ML-r²SCAN gives TlBO₂ in R-3c, No. 167 an enthalpy of formation of -1.9 eV/atom.
ML-HSE gives Ca₃Zn₁₇O₂₀ in Pm, No. 6 an enthalpy of formation of -1.7 eV/atom.